Neural-network predictions for real and hypothetical materials (not simulated directly):

Calculations on Y₄NiIr₃O₁₂ (No. 2) with ML-DFT-HSE06 yield a n of 2.48.